Machine-learning estimates, not calculations

ML-r2SCAN+rVV10 run on I4/mcm Mo2B(001) on Pm-3m HoTl(100) finished: interface separation energy = 4.12 J m⁻²
ML-r2SCAN+rVV10 run on rhombohedral LaCuO3(01-12) on an orthorhombic BiTi8O7(010) substrate finished: interface separation energy = 4.81 J m⁻²
ML-r2SCAN+rVV10 run on orthorhombic Cr3C2(001) on a cubic MgSe(100) substrate (remark: this method failed a lab check: work of separation) finished: interface separation energy = 1.68 J m⁻²
ML-r2SCAN+rVV10 run on hexagonal Lu(0001) on a cubic Ni3Si(111) substrate finished: interface separation energy = 3.99 J m⁻²